Surrogate-model predictions for real and hypothetical materials (not simulated directly).

amorphous 35MgO-25ZrO₂-25TiO₂-15HfO₂ (mol%) was studied in ML-r2SCAN+rVV10 (remark: a learned potential made the glass), where its formation energy E_f equals -3.4 eV/atom.
amorphous In51Si42B7 oxide was studied in ML-r2SCAN+rVV10 (remark: a learned potential made the glass), where its formation energy E_f equals -2.4 eV/atom.
Within ML-r2SCAN+rVV10, amorphous Si₀.₇₂B₀.₂₃Y₀.₀₅O₀.₆₃₉N₀.₈₁₄ (remark: a learned potential made the glass) is found to have a formation energy E_f of -1.8 eV/atom.
Within ML-r2SCAN+rVV10, amorphous Ge₂₆S₂₂Te₅₂ (remark: a learned potential made the glass) is found to have a formation energy E_f of 0.0 eV/atom.
Within ML-r2SCAN meta-GGA, amorphous Zr₉₃Hf₇ (remark: a learned potential made the glass) is found to have a formation energy E_f of 0.1 eV/atom.
Within ML-r2SCAN+rVV10, amorphous Sn₄₄Te₅₆ (remark: a learned potential made the glass) is found to have a formation energy E_f of -0.1 eV/atom.
Within ML-r2SCAN+rVV10, amorphous 81.7TiO₂-18.3Nb₂O₅ (mol%) (remark: a learned potential made the glass) is found to have a formation energy E_f of -3.1 eV/atom.
Within ML-r2SCAN+rVV10, amorphous C53B29N8Si10 at 2.937 g/cm³ (remark: a learned potential made the glass) is found to have a formation energy E_f of 0.3 eV/atom.
Within ML-r2SCAN meta-GGA, amorphous Zr₄₂Pt₃₆Cu₁₂B₁₀ (remark: a learned potential made the glass) is found to have a formation energy E_f of -0.7 eV/atom.
Within ML-r2SCAN+rVV10, amorphous 51.2In₂O₃-37.4SnO₂-11.4Ga₂O₃ (mol%) (remark: a learned potential made the glass) is found to have a formation energy E_f of -1.8 eV/atom.
amorphous 40.5GeO₂-40.5TiO₂-19Nb₂O₅ (mol%) was studied in ML-r2SCAN+rVV10 (remark: a learned potential made the glass), where its formation energy E_f equals -2.6 eV/atom.
Within ML-r2SCAN+rVV10, amorphous Si47Co30Ti13Zn10 oxide (remark: a learned potential made the glass) is found to have a formation energy E_f of -2.6 eV/atom.